Task: estimate the ML-r2SCAN meta-GGA result for SrCaZnRh2 (space group P4/mmm).
Answer: highest plasma frequency ω_p in any direction 4.4 eV

Q: What does ML-r2SCAN meta-GGA give for Fe2NbGa (space group P4/mmm)?
A: The highest plasma frequency ω_p in any direction is 2.8 eV.

Task: estimate the ML-r²SCAN+U shifted to the HSE06 gap result for UFe2O6 (space group C2/m).
Answer: RI (long-wavelength limit) 2.4

Task: estimate the ML-r2SCAN meta-GGA result for Ca2Pd4InTe3 (space group P-4m2).
Answer: optical reflectivity R at 450 nm 34 %